Output of a DFT surrogate for real and hypothetical materials (not first-principles results):

We ran ML-r2SCAN on ZrTiGaC (zirconium titanium gallium carbide) (C222_1) and found that its rms electron group velocity at E_F is 4.79 ×10⁵ m/s.